Machine-learning estimates, not calculations

## baddeleyite-type HfO2, complex of the Cu interstitial and the vanadium interstitial
ML-estimated HSE06 results
binding energy (positive if they attract) (Cu_i(-1) + vanadium_i(0) → Cu_i–vanadium_i(-1)): 0.79 eV

## 2H-MoS2 [No. 194], complex of Cl substituting for S and Ge substituting for Mo (Cl(S)–Ge(Mo))
ML-HSE06 results
binding energy (positive if they attract) (Cl_S(+1) + Ge_Mo(-1) → Cl_S–Ge_Mo(0)): 0.85 eV

## wurtzite GaN [P63mc], Sn on Ga's site next to interstitial F
ML-predicted HSE06 results
binding energy (positive if they attract) (Sn_Ga(+1) + F_i(-1) → Sn_Ga–F_i(0)): 0.62 eV

## diamond cubic Si [No. 227], complex of Mg at a substitutional site and Sb at a substitutional site (Mg(Si)–Sb(Si))
estimated HSE06 results
binding energy (positive if they attract) (Mg_Si(-1) + Sb_Si(+1) → Mg_Si–Sb_Si(0)): 0.91 eV

## m-ZrO2, complex of La substituting for Zr and the N interstitial (La(Zr)–N(i))
ML-HSE06 results
binding energy (positive if they attract) (between neutral defects): 2.48 eV

## hexagonal BN, complex of F substituting for N and Sc substituting for B (F(N)–Sc(B))
estimated HSE06 results
binding energy (positive if they attract) (F_N(-1) + Sc_B(-1) → F_N–Sc_B(-2)): 3.06 eV

## c-In2O3, complex of Se substituting for O and Ti substituting for In (Se(O)–Ti(In))
ML-predicted HSE06 results
binding energy (positive if they attract) (between neutral defects): 0.14 eV

## α-quartz SiO2 [P3221], C on Si's site next to Re on Si's site
surrogate HSE06 results
binding energy (positive if they attract) (C_Si(0) + Re_Si(-1) + e⁻ → C_Si–Re_Si(-2)): 1.68 eV

## corundum (Al2O3), complex of Cl substituting for O and Fe substituting for Al (Cl(O)–Fe(Al))
ML-predicted HSE06 results
binding energy (positive if they attract) (Cl_O(+1) + Fe_Al(0) → Cl_O–Fe_Al(+1)): 0.38 eV

## cubic AlAs, complex of Na substituting for Al and Te substituting for As (Na(Al)–Te(As))
ML-HSE06 results
binding energy (positive if they attract) (Na_Al(-2) + Te_As(+1) → Na_Al–Te_As(-1)): 1.03 eV

## zinc-blende GaSb [No. 216], complex of Be substituting for Ga and O substituting for Sb (Be(Ga)–O(Sb))
ML-estimated HSE06 results
binding energy (positive if they attract) (Be_Ga(-1) + O_Sb(+1) → Be_Ga–O_Sb(0)): 0.46 eV

## HfSiO4 [I41/amd], Ba on Si's site next to Ti on Hf's site
ML-estimated HSE06 results
binding energy (positive if they attract) (Fermi level at mid-gap): 1.1 eV

## 4H-SiC [P63mc], Be on Si's site next to interstitial Fe
surrogate HSE06 results
binding energy (positive if they attract) (Be_Si(-1) + Fe_i(+1) → Be_Si–Fe_i(0)): 2.56 eV

## hexagonal La2O3 [No. 164], complex of Mn substituting for La and an O self-interstitial (Mn(La)–O(i))
ML-estimated HSE06 results
binding energy (positive if they attract) (Fermi level at the conduction band's bottom): -0.33 eV

## wurtzite AlN, complex of Mn substituting for Al and a vacancy on the N sublattice (Mn(Al)–V(N))
ML-estimated HSE06 results
binding energy (positive if they attract) (Fermi level at the valence band's top): -1.17 eV

## 2H-WS2 [No. 194], complex of Fe substituting for W and a W self-interstitial (Fe(W)–W(i))
ML-predicted HSE06 results
binding energy (positive if they attract) (Fe_W(-2) + W_i(+2) → Fe_W–W_i(0)): 2.91 eV

## anatase TiO2, complex of Be substituting for Ti and Ca substituting for Ti (Be(Ti)–Ca(Ti))
ML-estimated HSE06 results
binding energy (positive if they attract) (Be_Ti(-2) + Ca_Ti(-2) → Be_Ti–Ca_Ti(-4)): -0.12 eV

## sinoite (Si2N2O), complex of Ca substituting for Si and Sr substituting for Si (Ca(Si)–Sr(Si))
surrogate HSE06 results
binding energy (positive if they attract) (Ca_Si(-1) + Sr_Si(-1) → Ca_Si–Sr_Si(-2)): 0.85 eV

## beta-Ga2O3 [No. 12], complex of Ti substituting for Ga and the Li interstitial (Ti(Ga)–Li(i))
ML-HSE06 results
binding energy (positive if they attract) (between neutral defects): 0.03 eV

## CuAu-I ordered In0.5Ga0.5As, complex of the Co interstitial and the H interstitial (Co(i)–H(i)), ordered arrangement of the alloy atoms
ML-estimated HSE06 results
binding energy (positive if they attract) (Fermi level at the conduction band's bottom): 0.04 eV

## rutile SnO2 [No. 136], complex of C substituting for O and Sb substituting for Sn (C(O)–Sb(Sn))
ML-estimated HSE06 results
binding energy (positive if they attract) (C_O(+2) + Sb_Sn(+1) → C_O–Sb_Sn(+3)): -0.41 eV

## 2H-WSe2, complex of K substituting for W and a vacancy on the Se sublattice (K(W)–V(Se))
ML-predicted HSE06 results
binding energy (positive if they attract) (K_W(-1) + v_Se(0) → K_W–v_Se(-1)): 1.81 eV

## zinc-blende GaAs [F-43m], F on As's site next to Zn on Ga's site
estimated HSE06 results
binding energy (positive if they attract) (between neutral defects): 1.52 eV

## tetragonal SrTiO3 [I4/mcm], Si on Sr's site next to a vacancy of O
surrogate HSE06 results
binding energy (positive if they attract) (Si_Sr(0) + v_O(+2) → Si_Sr–v_O(+2)): 0.31 eV